compound & space group & functional & lowest plasmon frequency [eV] \\
\hline
Nb$_{3}$In$_{12}$Ga & P4/mmm & ML-r2SCAN & 12.8 \\
Al$_{7}$Ga$_{2}$Ag$_{2}$Au & C2/m & ML-r2SCAN & 14.2 \\
YMgMn$_{2}$Ga$_{4}$ & Amm2 & ML-r2SCAN & 14.4 \\
Ba$_{2}$PtSb & C2/m & ML-r²SCAN+rVV10 & 10.0 \\
Sc17Te9Se5S6 & P3 & ML-r²SCAN+rVV10 & 18.1 \\
HfNb$_{2}$Ga$_{7}$Au$_{4}$ & P6/m & ML-r2SCAN & 15.0 \\
BaIr$_{3}$Al & P6$_{3}$/mmc & ML-r2SCAN & 12.9 \\
Sr$_{2}$Mg$_{2}$Y$_{3}$ & C2/m & ML-r2SCAN & 10.1 \\
Nb$_{2}$Ni$_{6}$Sb$_{4}$SeO$_{4}$ & C2/m & ML-r2SCAN & 16.8 \\
InMnRu$_{2}$ & P4/mmm & ML-r2SCAN & 14.9 \\
Cr$_{5}$Bi$_{2}$Sb$_{4}$Te$_{4}$Pd$_{14}$Pt$_{3}$ & C2 & ML-r2SCAN & 15.0 \\
Mn5Ga4Fe5GeAu & Imm2 & ML-r2SCAN & 16.8 \\
Mg16Sc7ZnNi7Sn & R3m & ML-r2SCAN & 12.6 \\
Sc3Ti4Al2Cr3 & P4/mmm & ML-r2SCAN & 15.2 \\
ErZnAl & P6$_{3}$/mmc & ML-r2SCAN & 13.9 \\
La$_{3}$Au$_{2}$Si$_{3}$ & Cmcm & ML-r2SCAN & 13.2 \\
Y$_{5}$In$_{2}$Hg$_{2}$ & Cmce & ML-r2SCAN & 12.0 \\
La$_{2}$PtAs$_{3}$ & Fmmm & ML-r2SCAN & 13.9 \\
Ni7Sn2SiP2 & P-3 & ML-r2SCAN & 18.3 \\
Ta$_{10}$Nb$_{5}$Os$_{2}$W$_{7}$ & P6/mmm & ML-r2SCAN & 21.4 \\
Sc2MnAg2 & P4/mbm & ML-r2SCAN & 11.2 \\
AgMg$_{3}$Mo & Cmcm & ML-r2SCAN & 12.2 \\
Y$_{8}$Hf$_{5}$Sn$_{2}$Ge$_{2}$Sb$_{6}$ & Cmmm & ML-r2SCAN & 15.9 \\
Sr$_{2}$LaPd$_{3}$As$_{4}$ & P$\bar{4}$m2 & ML-r2SCAN & 13.6 \\